Approximate values: calculated results with some random noise added.

Question: For ZnS0.3125Se0.5625Te0.125/Cd0.25Mg0.75S on GaAs(001), what is the electron barrier from the first layer into the second in approximate HSE06 + SOC? Answer: about 0.05 eV.
The approximate HSE06 + SOC functional places the electron barrier from the first layer into the second for Al0.9375Ga0.0625As0.875P0.125/Al0.3125Ga0.6875As0.875P0.125 on GaAs(001) at 0.18 eV.
Q: What is the approximate HSE06 + SOC electron barrier from the first layer into the second for In0.4375Al0.5625Sb/Al0.6875Ga0.3125Sb on GaSb(001)? A: 0.10 eV.
Using approximate HSE06 + SOC, we find that the electron barrier from the first layer into the second for In0.875Ga0.125P0.4375Sb0.5625/InP0.75Sb0.25 on GaSb(001) is about -0.13 eV.
For reference, the approximate HSE06 + SOC electron barrier from the first layer into the second for AlSb/In0.3125Ga0.6875Sb on GaSb(001) is -0.7 eV.
According to approximate dielectric-dependent hybrid + SOC, the electron barrier from the first layer into the second for β-Al0.75Ga1.25O3/β-Al1.25In0.25Ga0.5O3 on β-Ga2O3(−201) equals 0.48 eV.
This section concerns Si0.09375Ge0.90625/Si0.40625Ge0.59375 on Si0.75Ge0.25(001), whose electron barrier from the first layer into the second in approximate HSE06 + SOC is about 0.12 eV.
According to approximate dielectric-dependent hybrid + SOC, the electron barrier from the first layer into the second for β-Al0.75In0.5Ga0.75O3/β-Al0.5In0.25Ga1.25O3 on β-Al0.75In0.5Ga0.75O3(001) equals about 0.06 eV.
Using approximate HSE06 + SOC, we find that the electron barrier from the first layer into the second for MgS0.875Te0.125/In0.25Ga0.75As on GaAs(110) (remark: this method failed a lab check: barrier for electrons) is about -0.84 eV.
Approximate HSE06 + SOC puts the electron barrier from the first layer into the second for AlSb/AlAs0.3125Sb0.6875 on InAs(110) at 0.09 eV.
The approximate HSE06 + SOC functional places the electron barrier from the first layer into the second for Si0.15625Ge0.84375/Si on Si0.75Ge0.25(001) at -0.4 eV.
According to approximate HSE06 + SOC, the electron barrier from the first layer into the second for MgS0.4375Te0.5625/Hg0.1875Mg0.8125S0.4375Te0.5625 on MgSe0.625Te0.375(001) equals -0.77 eV.
